monoclinic NaVO<sub>5</sub>As in P2<sub>1</sub>/c, No. 14 / ML-r2SCAN+U / bulk modulus 87 GPa
HoBi2O4I in P4/mmm / ML-DFT-r2SCAN / bulk modulus 75 GPa
rhombohedral CaBaAsCl in R3m, No. 160 / ML-r2SCAN+rVV10 / bulk modulus 34.3 GPa
Ac9Si18BN34 in P2/c / ML-DFT-r2SCAN / bulk modulus 171 GPa